# Learned estimates of DFT results for materials that may not exist

## monoclinic LiTa3O8 [Cm], temp. 300 K
ML-r²SCAN results
lattice thermal conductivity without isotope scattering: 3.7 W/m·K

## orthorhombic Cs2GdCl5 (101) [Pnma]
ML-r²SCAN results
ionization potential: 6.59 eV